Approximate values from a learned model for known or invented materials (not simulated directly)

When Fe replacing Nd in Nd3SmBeCrS9 (space group C2/m) is calculated with ML-r2SCAN+rVV10 with HSE06 band edges (remark: further charges may be stable; 4f levels left out), the (0/-1) defect level above the top of the valence band is 0.74 eV.
When the point defect Cu_{Mg} in tetragonal CuMg2InSe4 (space group I-42m, tetragonal) is calculated with ML-DD-RSH-CAM (remark: further charges may be stable), the (0/-1) defect level above the top of the valence band is 1.76 eV.
When the point defect Li_{Zn} in cubic Zn3BeSe4 (space group P-43m, cubic) is calculated with ML-r2SCAN with HSE06 band edges (remark: further charges may be stable), the (0/-1) defect level above the top of the valence band is 0.19 eV.
We ran ML-DD-RSH-CAM on the point defect N_{O} in trigonal Sr3As6O6N8 (space group P-3, trigonal) (remark: further charges may be stable) and found that its (0/-1) defect level above the top of the valence band is 2.32 eV.
We ran ML-HSE06 on C on S's site in RbTbPS6 (space group Cmce) (remark: further charges may be stable; 4f levels left out) and found that its (0/-1) defect level above the top of the valence band is 2.09 eV.
We ran ML-r2SCAN+rVV10 with HSE06 band edges on the point defect Se_{Cl} in orthorhombic WO2Cl2 (space group Pmc21, orthorhombic) (remark: further charges may be stable) and found that its (0/-1) defect level above the top of the valence band is 2.38 eV.
We ran ML-r2SCAN with HSE06 band edges on the point defect In_{Lu} in orthorhombic LuVS4 (space group Cmcm, orthorhombic) (remark: further charges may be stable) and found that its (0/-1) defect level above the top of the valence band is 2.16 eV.
We ran ML-HSE06 on the point defect Li_{O} in rhombohedral KErO2 (space group R-3m, rhombohedral) (remark: further charges may be stable; 4f levels left out) and found that its (0/-1) defect level above the top of the valence band is 5.02 eV.
When the point defect Cr_{Li} in orthorhombic Cs2Li14Sn3O14 (space group Immm, orthorhombic) is calculated with ML-r2SCAN with HSE06 band edges (remark: further charges may be stable), the (0/-1) defect level above the top of the valence band is 4.35 eV.
When the point defect N_{O} in monoclinic BaMgP3O2N5 (space group P21/c, monoclinic) is calculated with ML-HSE06 (remark: further charges may be stable), the (0/-1) defect level above the top of the valence band is 1.03 eV.
We ran ML-HSE06 on a vanadium substitutional on Ge in orthorhombic Te2MgGe2 (space group Cmc21, orthorhombic) (remark: further charges may be stable) and found that its (0/-1) defect level above the top of the valence band is 0.59 eV.
When As on Se's site in Ge4Se9 (space group Pca21) is calculated with ML-DD-RSH-CAM (remark: further charges may be stable), the (0/-1) defect level above the top of the valence band is 1.86 eV.
When S on As's site in Ba2CaAs2 (space group Ibam) is calculated with ML-r2SCAN+rVV10 with HSE06 band edges (remark: further charges may be stable), the (0/-1) defect level above the top of the valence band is 1.58 eV.
We ran ML-HSE06 on the point defect N_{O} in monoclinic C2H5NaO6P2Zn (space group P21/c, monoclinic) (remark: further charges may be stable) and found that its (0/-1) defect level above the top of the valence band is 3.15 eV.
When the point defect N_{Te} in tetragonal Ga4GeSb2Te (space group I-42m, tetragonal) is calculated with ML-HSE06 (remark: further charges may be stable), the (0/-1) defect level above the top of the valence band is 0.00 eV.
When the point defect Cr_{Al} in monoclinic La4Al2O9 (space group P21/c, monoclinic) is calculated with ML-HSE06 (remark: further charges may be stable), the (0/-1) defect level above the top of the valence band is 4.31 eV.
When the point defect Nb_{i} in orthorhombic NbInB2Sb2O12 (space group Pca21, orthorhombic) is calculated with ML-r2SCAN with HSE06 band edges (remark: further charges may be stable), the (0/-1) defect level above the top of the valence band is 3.89 eV.
When the point defect N_{S} in rhombohedral RbYS2 (space group R-3m, rhombohedral) is calculated with ML-r2SCAN+rVV10 with HSE06 band edges (remark: further charges may be stable), the (0/-1) defect level above the top of the valence band is 0.95 eV.
We ran ML-HSE06 on the point defect V_{Zn} in orthorhombic Mg3ZnO4 (space group Pmn21, orthorhombic) (remark: further charges may be stable) and found that its (0/-1) defect level above the top of the valence band is 1.42 eV.
When the point defect Ag_{Cd} in orthorhombic TlAgCd2Te4 (space group Pmn21, orthorhombic) is calculated with ML-r2SCAN+rVV10 with HSE06 band edges (remark: further charges may be stable), the (0/-1) defect level above the top of the valence band is 0.04 eV.
We ran ML-HSE06 on the point defect As_{Se} in monoclinic TeSe5 (space group C2, monoclinic) (remark: further charges may be stable) and found that its (0/-1) defect level above the top of the valence band is 0.40 eV.
We ran ML-r2SCAN+rVV10 with HSE06 band edges on the point defect Li_{Cd} in tetragonal CdGeAs2 (space group I-42d, tetragonal) (remark: further charges may be stable) and found that its (0/-1) defect level above the top of the valence band is 0.01 eV.
We ran ML-HSE06 on the point defect Al_{Si} in triclinic Y4Si3O12 (space group P-1, triclinic) (remark: further charges may be stable) and found that its (0/-1) defect level above the top of the valence band is 0.90 eV.
When the point defect Ni_{Ga} in orthorhombic CaGaO(BO3) (space group Ccc2, orthorhombic) is calculated with ML-r2SCAN with HSE06 band edges (remark: further charges may be stable), the (0/-1) defect level above the top of the valence band is 3.12 eV.
We ran ML-r2SCAN+rVV10 with HSE06 band edges on the point defect V_{Te} in orthorhombic Ag2GaAlTe4 (space group Pnma, orthorhombic) (remark: further charges may be stable) and found that its (0/-1) defect level above the top of the valence band is 0.89 eV.
When the point defect Ga_{Ge} in orthorhombic Ag2GeO3 (space group P212121, orthorhombic) is calculated with ML-HSE06 (remark: further charges may be stable), the (0/-1) defect level above the top of the valence band is 0.37 eV.
We ran ML-HSE06 on Ca on La's site in La2O3 (space group P-3m1) (remark: further charges may be stable) and found that its (0/-1) defect level above the top of the valence band is 0.59 eV.
We ran ML-HSE06 on the point defect P_{Te} in rhombohedral SbAs3Te6 (space group R3m, rhombohedral) (remark: further charges may be stable) and found that its (0/-1) defect level above the top of the valence band is 0.00 eV.
We ran ML-DD-RSH-CAM on Pt vacancy in Ta4Pt5Ge5 (space group I-4) (remark: further charges may be stable) and found that its (0/-1) defect level above the top of the valence band is 1.20 eV.
When the point defect Si_{N} in rhombohedral MgB9N (space group R-3m, rhombohedral) is calculated with ML-HSE06 (remark: further charges may be stable), the (0/-1) defect level above the top of the valence band is 2.09 eV.
We ran ML-r2SCAN with HSE06 band edges on C on As's site in CoAs3 (space group Im-3) (remark: further charges may be stable) and found that its (0/-1) defect level above the top of the valence band is 0.01 eV.
We ran ML-r2SCAN with HSE06 band edges on the point defect V_{K} in tetragonal KRbScNbO5 (space group P4/nmm, tetragonal) (remark: further charges may be stable) and found that its (0/-1) defect level above the top of the valence band is 0.94 eV.